A fitted model's guesses for real and hypothetical materials.

formula  space group  case  method  remark  result
amorphous Ge23S57Mg20  -  -  ML-r2SCAN+rVV10  a learned potential made the glass  material density 2.90 g/cc
SiS2 (silicon disulfide)  I-42d  As_Si  ML-hybrid DFT (HSE06)  further charges may be stable  (+/0) thermodynamic transition level above the valence band edge 2.07 eV
Sr2Ni8P  Amm2  -  ML-DFT (r2SCAN)  -  predicted bandgap energy 0.00 eV
Ni2HfO4  P4/nmm  -  ML-r2SCAN+U  without LO-TO splitting  highest optical phonon frequency at Γ 724 cm^-1
Ba11Ge3Mo3O26  R-3  -  ML-hybrid DFT (HSE06)  -  predicted bandgap energy 3.81 eV
LiIr3Si  Cmcm  (001) surface  ML-DFT (r2SCAN)  -  NH3 adsorption energy (r2SCAN) -1.19 eV
CaTi2O5  C2  -  ML-DFT (r2SCAN)  -  isotopically pure average lattice thermal conductivity at 300 K (r2SCAN, BTE) 2.68 W/mK
amorphous Al42Mg33Ni25 oxide  -  -  ML-DFT (r2SCAN)  a learned potential made the glass  εs 9.7